Machine-learning estimates, not calculations

Calculations on tungsten(111) (Pm-3n)/Pt2Te3(0001) (R-3m) with surrogate r2SCAN+rVV10 yield a work of separation (WoS) of 2.76 J/m^2.